Estimates from a network trained on simulations for known or invented materials (not first-principles results):

With ML-r²SCAN+rVV10 with HSE06 band edges, we obtain for Fddd RuGa2(001) on I-42d AgGaS2(110) a ΔE_v (RuGa2 relative to AgGaS2) of 1.51 eV. Calculations on hexagonal Cd(0001)/tetragonal Ca4As2O(001) with ML-r²SCAN+rVV10 with HSE06 band edges (remark: this method failed a lab check) yield an n-SBH of 0.69 eV. Calculations on PbZr0.5Hf0.5O3/Sr0.5Pb0.5SnO3 on LaScO3(001) with an ML model of a dielectric-dependent hybrid+SOC (remark: this method failed a lab check) yield a ΔE_v (PbZr0.5Hf0.5O3 relative to Sr0.5Pb0.5SnO3) of 0.36 eV. With ML-r²SCAN, we obtain for the Co–Ga antisite pair in SnCoGa2 (Imm2) (charge: 0) an energy required to interchange two atoms on nearby lattice sites of 1.36 eV. Calculations on amorphous BMgHfOx (B:Mg:Hf = 66:21:13) with ML-r²SCAN with HSE06's shift (remark: a learned potential made the glass; this method failed a lab check) yield a predicted E_Tauc of 6.56 eV. With ML-r²SCAN+rVV10 with HSE06 band edges, we obtain for I41/amd ThCl4(001) on Pnma Ca3SiO(001) a ΔE_v (ThCl4 relative to Ca3SiO) of -4.75 eV. Calculations on SrGeTeO6 (P-31c) with ML-r²SCAN (remark: without LO-TO splitting) yield a maximum zone-center phonon frequency (no LO-TO splitting) of 732 cm^-1. Calculations on I substituting for Te in gallium(III) telluride (Cc) (under the most favorable growth conditions for the defect) with ML-r²SCAN with HSE06 band edges (remark: further charges may be stable) yield a midgap formation energy of 1.14 eV.